Rough figures, taken from calculations and perturbed at random.

For a vacancy of O next to interstitial H in rhombohedral LaAlO3 (R-3c), we find the approximate r²SCAN metastable charge-state transition level (3+/2+) referenced to the VBM to be 2.6 eV.
For a system consisting of migration of the Nb_{Ru}–V_{Ru} pair in Ru (ruthenium metal), the approximate r²SCAN E_f^vac is 3.02 eV.
Going by approximate HSE06 with spin–orbit coupling, the CBO (Al0.875Ga0.125As − GaAs) for GaAs/Al0.875Ga0.125As on GaAs(001) should be about 0.29 eV.
Result for the Te impurity in Ru at T = 400 K, approximate r²SCAN level, segregation energy at the most favourable site: -1.38 eV.
For the binding energy Eb for (vanadium_{Si}-V_{Si})[+] formed from vanadium_{Si}[+] + V_{Si}[0] (isolated defects minus complex) for a pair made of substitutional vanadium on the Si site and a Si vacancy in 4H-silicon carbide (remark: vanadium_Si–v_Si(+1) can rearrange into a lower defect; vanadium_Si–v_Si can rearrange into a lower defect; v_Si can rearrange into a lower defect), the approximate r²SCAN value is 0.05 eV.
The segregation energy at the most favourable site for the vanadium impurity in Ti at T = 600 K, according to approximate r²SCAN, is about -0.4 eV.
Estimated impurity energy at the interface relative to the Si interior for an interfacial Zn_Ge or Zn_Si defect in the Ge/Si(110) heterostructure (at a coverage of 0.8 × 10¹⁴ atoms cm⁻²) (approximate r²SCAN): -0.92 eV.
For N substituting for As at the AlAs/GaAs(001) heterointerface (at a coverage of 0.78 × 10¹⁴ atoms cm⁻²), approximate r²SCAN gives the interface segregation energy with respect to a bulk-like site in AlAs as 0.0 eV.
When 1L PbI2 supported on Pt (111) (remark: this method failed a lab check: a barrier's change between two contacts, against spectra) is treated with approximate r2SCAN+rVV10 with HSE06 band edges, the Schottky barrier height for electrons is about 0.43 eV.
Note that the approximate r2SCAN (VASP, unrelaxed) segregation energy relative to the bulk for Sb for Si in plane 1 (site 3, with 4 Ti and 2 Si as neighbours) at a contact of amorphous Ti0.50Si0.50 on Si, sample 7 is about -1.07 eV.
Next is an Ir2Si (100) (Pnma)/Si3N4 (10-10) (P6_3/m) stack (remark: this method failed a lab check: a barrier's change between two metals on one substrate), where approximate r2SCAN+rVV10 with HSE06 band edges puts the Schottky barrier height for electrons at about 4.0 eV.
What does approximate HSE06 give for the metastable charge-state transition level (3-/4-) referenced to the VBM of a pair made of substitutional Ta on the Hf site and a H interstitial defect in monoclinic HfZrO4 (HZO) (#7, ordered mixed crystal) (remark: some electrons of Ta_Hf–H_i(-3) may be the host's own)? 5.75 eV.
Property: VBO (Te − SrBi2O4); system: Te (10-10) (P3_121) on top of SrBi2O4 (100) (C2/m); approximate r2SCAN+rVV10 with HSE06 band edges value: 0.81 eV.
The approximate r2SCAN (VASP, on a learned potential's structure, coarse mesh) ΔE_seg per defect for a Σ17(223) grain boundary in Ir with H in hole 2 and C in hole 3 and N for its roomy atom and P for its tight atom is about -1.44 eV.
Approximate r2SCAN+rVV10 with HSE06 band edges Schottky barrier height for electrons for 1L ZrSe3 supported on Cu (100) (remark: the sheet didn't stay whole; this method failed a lab check: a barrier's change between two contacts, against spectra): 0.39 eV.
If you need the binding energy Eb for neutral defects (isolated defects minus complex) for interstitial H next to interstitial H in HfSiO4 (I41/amd), approximate HSE06 gives 4.14 eV.
